crystal  symmetry  case  method  remark  result
Ba3CaSn2Te6  P1  at 300 K  ML-r²SCAN+rVV10  -  median heat-carrier lifetime 7 ps
Sr2Ho5Cu6Si3  Ibam, no. 72  -  ML-r²SCAN  -  spectral width of the hyperbolic regime 0.00 eV
La2BiN  P4/nmm, no. 129  -  ML-r²SCAN+rVV10  -  imaginary permittivity ε″ at 633 nm 7
LaFe2C2  P4/mbm, no. 127  -  ML-r²SCAN  -  F_vib including zero-point energy at 50 K 61 meV atom⁻¹
Sc3CBi2  P-3m1, no. 164  -  ML-r²SCAN  -  magnetic moment per atom 0.00 μB per atom
Hf3Pd4Sn2As2  P-3m1  -  ML-r²SCAN  -  ratio of absorption cross-section to particle volume for a small sphere suspended in water at wavelengths of 400 to 700 nm 14 μm²/μm³
Ca3OB24  Cmmm, no. 65  -  ML-r²SCAN  -  Pugh's ratio B/G 1.3
La5Pt6  Cmmm, no. 65  -  ML-r²SCAN  -  reflectance (λ = 650 nm) 43 %
Lu6IrTe5  Pmm2, no. 25  -  ML-r²SCAN+rVV10  -  maximum atomic magnetic moment μ_max 0.09 μB
RhTaNbO6  P42nm  -  ML-r²SCAN  -  predicted band gap volume deformation potential 0.0 eV
ordered Mg0.5Hg0.5S  I-42d, no. 122  -  ML-r²SCAN+rVV10  -  m* of holes parallel to the (001) plane 1.2 m0
CaBeAlCN  P3m1, no. 156  -  ML-r²SCAN  -  magnetic moment per atom 0.00 μB per atom
BaSe2O3  Cmmm  -  ML-HSE  -  predicted direct gap E_g^dir 3.5 eV
Sc2Pd2Zn3  C2/m, no. 12  -  ML-r²SCAN  -  interband imaginary permittivity ε″ at 2 eV 14
AlZn2GaFe2O8  Imma  -  ML-r²SCAN+U and HSE06  -  sum of IR intensities 9546 km/mol
NiAl(110) on NbO(110) (niobium monoxide structure)  -  -  ML-r²SCAN+rVV10  this method failed a lab check  θ_c 69 degrees
C26H20B2Cl2N4O4  P-1, no. 2  -  ML-r²SCAN+rVV10  -  hole density-of-states effective mass 7 m0
LiPtO(PO4)  C2/c  at 300 K  ML-r²SCAN  -  κ_L at 100 nm grain size 4 W m-1 K-1
SrNb2PtSi  Imm2, no. 44  -  ML-r²SCAN  -  v_l 4.8 km/s
Zn7NiMo8O32  P1, no. 1  -  ML-r²SCANh  -  calculated density 4.7 g cm⁻³
SiH  P-3m1, no. 164  -  ML-GW (G₀W₀@r²SCAN)  -  predicted direct gap E_g^dir 3.6 eV
La3Ge3Si  Imm2  -  ML-r²SCAN  -  interband imaginary permittivity ε″ at 1.5 eV 19
Mo2RhMg3  R-3m, no. 166  -  ML-r²SCAN  -  ħω of the lowest plasmon 14 eV
GdCuGa3  I4mm, no. 107  -  ML-r²SCAN  -  average sound velocity 2.7 km/s